crystal; space group; case; method; remark; result
InLaO₃; R-3c; neutral O-site vacancy, in the oxygen-rich limit; ML-r2SCAN meta-GGA; -; defect formation enthalpy ΔH_f 4.88 eV
As(0001)–1L BiOBr interface; -; -; ML-r²SCAN+rVV10 with HSE06 band edges; this method failed a lab check; φ_Bn -0.14 eV